an ML model of the study of a defect (r2SCAN+rVV10, against HSE06's band edges, with one trapped carrier's self-interaction removed) gives Te on Sb's site in Ca4Sb2O (space group I4mm) (remark: further charges may be stable) a mid-gap defect formation energy in the most favourable chemical-potential limit of -0.3 eV.